Machine-learning estimates, not calculations

Calculations on P4/mmm MnPt(110) on F-43m HoNiSb(110) with estimated r²SCAN+rVV10 (remark: this method failed a lab check: work of separation) yield a work of separation of 2.7 J m⁻².